ML-r2SCAN gives the (1 0 0) facet of vanadium indium germanide (V12In10Ge5) (I4/mmm) a surface energy of 1.12 J m-2.
ML-r2SCAN gives the (1 1 1) facet of MgGaSn intermetallic (F-43m) a surface energy of 0.47 J m-2.